Predictions of a model fitted to DFT for real and hypothetical materials (not calculations):

tetragonal CuAlSe2 (110)/tetragonal Ba2SnO4 (001) by ML-r2SCAN+rVV10 (remark: this method failed a lab check) → work of separation 0.71 J/m²
TiO2 (101) (I41/amd)/tetragonal PbTiO3 (100) by ML-r2SCAN+rVV10 (remark: this method failed a lab check) → work of separation 1.28 J/m²
cubic KMgF3 (100)/hexagonal Mg (10-11) by ML-r2SCAN+rVV10 (remark: this method failed a lab check) → work of separation 0.60 J/m²
P42/mnm TiO2(110) on R-3 YI3(0001) by ML-r2SCAN+rVV10 (remark: this method failed a lab check) → work of separation 0.22 J/m²
cubic NaCl (100)/orthorhombic La2TiO5 (100) by ML-r2SCAN+rVV10 (remark: this method failed a lab check) → work of separation 0.72 J/m²
monoclinic BiVO4 (010)/orthorhombic SrH2 (100) by ML-r2SCAN+rVV10 (remark: this method failed a lab check) → work of separation 1.38 J/m²
C15 PrMg2 (110)/monoclinic TiS3 (001) by ML-r2SCAN+rVV10 (remark: this method failed a lab check) → work of separation 2.77 J/m²
tetragonal CuGaSe2 (101)/orthorhombic PtO2 (110) by ML-r2SCAN+rVV10 (remark: this method failed a lab check) → work of separation 1.57 J/m²
cubic GaSb (110)/cubic AgBr (100) by ML-r2SCAN+rVV10 (remark: this method failed a lab check) → work of separation 0.57 J/m²
Fd-3m C(110) on Pa-3 MgTe2(100), fit 2 by ML-r2SCAN+rVV10 (remark: this method failed a lab check) → work of separation 1.20 J/m²
tetragonal Ba2PbO4 (112)/rhombohedral Bi2Te2Se (0001) by ML-r2SCAN+rVV10 (remark: this method failed a lab check) → work of separation 0.43 J/m²
trigonal SrMg2Bi2 (10-11)/A15 Nb3Au (100) by ML-r2SCAN+rVV10 (remark: this method failed a lab check) → work of separation 1.85 J/m²
TiO2 (112) (I41/amd)/orthorhombic InGaN2 (010) [wurtzite (10-10)] by ML-r2SCAN+rVV10 (remark: this method failed a lab check) → work of separation 1.24 J/m²
bcc Mo (100)/cubic Sc2O3 (100) by ML-r2SCAN+rVV10 (remark: this method failed a lab check) → work of separation 1.92 J/m²
rhombohedral KErS2 (0001)/tetragonal SnO (001) by ML-r2SCAN+rVV10 (remark: this method failed a lab check) → work of separation 0.17 J/m²
R-3m KLaO2(10-14) on R-3 La4Ti3O12(10-14) by ML-r2SCAN+rVV10 (remark: this method failed a lab check) → work of separation 1.17 J/m²